Rough figures, taken from calculations and perturbed at random

| Crystal | Symmetry | Case | Functional | Kinetic barrier to long-range diffusion (in all three dimensions) [eV] |
|---|---|---|---|---|
| TiO2 | I41/amd | Pd_int [+2], anatase | approximate r2SCAN | 1.54 |